Neural-network predictions for real and hypothetical materials.

| Crystal | Symmetry | Case | Functional | Result |
|---|---|---|---|---|
| Ba-Zn-Bi compound Ba2Zn2Bi3 | C2/m, monoclinic | (0 0 1) surface | ML-DFT-r2SCAN | direction-averaged surface stress (tensile positive) 0.24 N/m |
| Hg-In-Bi compound Hg6InBi | P4/mmm, tetragonal | - | ML-DFT-r2SCAN | imaginary part of the interband dielectric function at 0.75 eV 56 |
| C20H28Se4 | P-1 | - | ML-r²SCAN+rVV10 | theoretical minimum κ_L 0.824 W m-1 K-1 |
| La2Ru3RhS4 (lanthanum ruthenium rhodium sulfide) | P-4m2, tetragonal | - | ML-DFT-r2SCAN | imaginary part of the interband dielectric function at 5 eV 7.48 |
| CuGeO2 | P21/c | - | ML-DFT-r2SCAN | Θ_D from the first moment of the phonon DOS 608 K |
| Ag2ZnSiTe4 | I-4, tetragonal | - | ML-r²SCAN+rVV10 and r²SCAN | max. energy harvesting FoM 0.17 GPa |
| La3SnN | P63/mmc | - | ML-r²SCAN+rVV10 | E-modulus 75 GPa |
| Y3Ir2CuMnGa2 | P312, trigonal | - | ML-DFT-r2SCAN | reflectivity at 550 nm 52.1 % |